Approximate values: calculated results with some random noise added.

If approximate r2SCAN (Ansatz, relaxing) is used for a (20-21) grain boundary in Ru with its roomy atom taken out, the resulting E_seg per defect is -0.6 eV.
Density functional theory with approximate r2SCAN (Ansatz, relaxing) puts the E_seg per defect for a Σ3(111) grain boundary in Cu with C in hole 2 and C in hole 3 and its roomy atom taken out and its tight atom taken out, in a 3-fold cell at about -0.87 eV.
Using approximate r2SCAN, we find that the E_seg per defect for a Σ11(113) grain boundary in Mo with C in hole 1 and its roomy atom taken out is about -1.51 eV.
Checked the approximate r2SCAN (Ansatz, on a learned potential's structure, grain ang: 16, mesh ang: 48, relaxed ang: 10) E_seg per defect for a Σ5(310) grain boundary in Mo with O for its tight atom and got about -2.11 eV.
The E_seg per defect for a Σ17(223) grain boundary in Cu with S for its roomy atom, in a 2-fold cell, according to approximate r2SCAN (VASP, on a learned potential's structure, coarse mesh), is about -0.46 eV.
At the approximate r2SCAN (VASP, on a learned potential's structure, mesh ang: 32) level, the E_seg per defect for a Σ5(310) Mo GB with C_i at site 1 is -2.76 eV.
Approximate r2SCAN (VASP, grain ang: 14, mesh ang: 45, relaxed ang: 9) puts the E_seg per defect for a Σ11(113) GB in Co with substitutional P at the compressed site at -0.2 eV.
Entry for a Σ5(310) Mo GB with S_i at site 1: approximate LDA (Quantum ESPRESSO, on a learned potential's structure, mesh ang: 32) E_seg per defect = about -3.0 eV.
Turning to a Σ9(114) molybdenum grain boundary with oxygen in interstice 1 and carbon in interstice 3, the approximate r2SCAN (VASP, on a learned potential's structure, cutoff ev: 450, mesh ang: 32, semicore: True) E_seg per defect amounts to about -1.69 eV.
We report the approximate r2SCAN (Ansatz, on a learned potential's structure, coarse mesh) E_seg per defect for the Ru (10-13) GB decorated with S on the dilated substitutional site as -0.70 eV.
When a Σ5 twist (100) grain boundary in Mo, second form, with its tight atom taken out is treated with approximate r2SCAN, the E_seg per defect is -2.2 eV.
With exchange and correlation described by approximate r2SCAN, the E_seg per defect for Ru (20-21) GB with O_i (site 1) + C_i (site 3) + O_Ru (loose site) is about -1.4 eV.
For a (11-23) grain boundary in Ru, second form, with its roomy atom taken out, the approximate r2SCAN (VASP, on a learned potential's structure, coarse mesh) E_seg per defect is -0.91 eV.
The E_seg per defect obtained with approximate r2SCAN (Ansatz, relaxing) for a Σ19(116) grain boundary in Cu with its roomy atom taken out is 0.13 eV.
For the E_seg per defect of a Σ11(113) grain boundary in copper with sulfur replacing the host atom at the most spacious site, approximate r2SCAN (Ansatz, relaxing) yields -0.35 eV.
For the E_seg per defect for the Ru (11-23) grain boundary (structure 2) with vacancies at both the loose and tight sites, the approximate HSE06 (Ansatz, on a learned potential's structure, coarse mesh) value is about -1.66 eV.
